Estimates for ideal, clean interfaces

ML-r2SCAN+rVV10 gives Cmcm YGe(111) on I4/m Ti5Se4(110) a W$_{sep}$ of 1.1 J/m².